Machine-learning estimates, not calculations

ML-estimated r2SCAN+rVV10 predicts that I-43m Li3NbO4(110)/I-42d AgInSe2(110) has a W_sep of 0.63 J m-2.
ML-estimated r2SCAN+rVV10 predicts that P4/mbm V3B2(100)/P4/mbm Ta3B2(100) has a W_sep of 4.98 J m-2.
ML-estimated r2SCAN+rVV10 gives P63/mmc Zr(0001)/Pm-3n Nb3Sn(100) a W_sep of 3.68 J m-2.
ML-estimated r2SCAN+rVV10 predicts that I4/mmm Ba4Sb2O(001) on Pna21 MgGeN2(010) has a W_sep of 0.91 J m-2.
ML-estimated r2SCAN+rVV10 gives P63/mmc PtSb(10-10)/Fd-3m MgCu2(110) a W_sep of 2.1 J m-2.
ML-estimated r2SCAN+rVV10 predicts that Fd-3m LaRu2(111) on C2/m NbTe2(20-1) has a W_sep of 1.78 J m-2.
ML-estimated r2SCAN+rVV10 predicts that P4mm BaTiO3(210) on Pnma SnSe(100) has a W_sep of 0.78 J m-2.
ML-estimated r2SCAN+rVV10 gives I-42d SiO2(001)/P42/mnm Bi2MgO6(100) a W_sep of 2.19 J m-2.
ML-estimated r2SCAN+rVV10 predicts that Fm-3m CoSi2(110)/P63/m Nb3S4(10-10) has a W_sep of 1.89 J m-2.
ML-estimated r2SCAN+rVV10 gives Pm-3m ThTe(110)/Pnma SrNbO3(010) a W_sep of 1.86 J m-2.
ML-estimated r2SCAN+rVV10 predicts that P63/mcm Zr5Si3(10-10)/Fd-3m Si(110) (remark: this method failed a lab check: work of separation) has a W_sep of 3.71 J m-2.
ML-estimated r2SCAN+rVV10 gives Pm-3m YPt3(111)/Pm-3m ZrIr3(111) a W_sep of 4.61 J m-2.
ML-estimated r2SCAN+rVV10 gives the Ce(111)/CoSi(001) interface (remark: this method has passed no lab check, and failed one on pairs that react) a W_sep of 3.35 J m-2.
ML-estimated r2SCAN+rVV10 predicts that I41/amd Sn(101)/Ccce AuSn4(001) has a W_sep of 0.97 J m-2.
ML-estimated r2SCAN+rVV10 gives P4/mmm FePt(100)/Cmc21 BaZnF4(010) (remark: this method failed a lab check: work of separation) a W_sep of 0.58 J m-2.
ML-estimated r2SCAN+rVV10 gives Fd-3m LuRh2(100) on R-3m RbNdO2(0001) (remark: this method failed a lab check: work of separation) a W_sep of 0.71 J m-2.
ML-estimated r2SCAN+rVV10 predicts that P63/mmc Dy(0001)/Fm-3m RbCl(100) (remark: this method failed a lab check: work of separation) has a W_sep of 0.38 J m-2.
ML-estimated r2SCAN+rVV10 predicts that P63/mmc Mo2GaC(0001) on P21/c MoO2(10-1) has a W_sep of 3.23 J m-2.
ML-estimated r2SCAN+rVV10 gives F-43m NiMnSb(111)/Pa-3 PdAs2(111) a W_sep of 2.92 J m-2.
ML-estimated r2SCAN+rVV10 gives Pnma ZrGe(001)/Fm-3m Rh(111) a W_sep of 3.86 J m-2.
ML-estimated r2SCAN+rVV10 predicts that I4/mmm In(001) on Ia-3 AgSbF6(100) (remark: this method failed a lab check: work of separation) has a W_sep of 1.04 J m-2.
ML-estimated r2SCAN+rVV10 predicts that R-3 MgTiO3(01-12)/P21/m HfS3(001) has a W_sep of 0.4 J m-2.
ML-estimated r2SCAN+rVV10 predicts that P-3m1 PtSe2(0001)/P4/mmm FeNi(101) has a W_sep of 1.7 J m-2.
ML-estimated r2SCAN+rVV10 predicts that P63/mmc Tm(0001)/P63/mmc Ti3AlC2(0001) has a W_sep of 3.26 J m-2.
ML-estimated r2SCAN+rVV10 gives Au(001) on Ni2B(101) (CuAl2 structure) (remark: this method has passed no lab check, and failed one on pairs that react) a W_sep of 3.03 J m-2.
ML-estimated r2SCAN+rVV10 predicts that Pnma IrSi(011)/Cmc21 Mg2PN3(100) (remark: this method failed a lab check: work of separation) has a W_sep of 1.93 J m-2.
ML-estimated r2SCAN+rVV10 predicts that P6/mmm LaCu2(10-11)/P-6m2 MoP(10-10) has a W_sep of 2.76 J m-2.
ML-estimated r2SCAN+rVV10 gives Pmmn RuB2(100)/Fddd RuGa2(001) (remark: this method failed a lab check: work of separation) a W_sep of 3.76 J m-2.
ML-estimated r2SCAN+rVV10 gives I4/mmm TiH2(112)/F-43m SiGe(110) (remark: this method failed a lab check: work of separation) a W_sep of 1.93 J m-2.
ML-estimated r2SCAN+rVV10 predicts that Fm-3m Ir2P(110) on P63mc MoN(10-10) has a W_sep of 3.42 J m-2.
ML-estimated r2SCAN+rVV10 gives P6/mmm ThIr5(11-21)/Pm-3m FeCo(110) a W_sep of 4.24 J m-2.
ML-estimated r2SCAN+rVV10 predicts that I41/amd YSi2(001)/I4/mmm ZrH2(101) has a W_sep of 2.17 J m-2.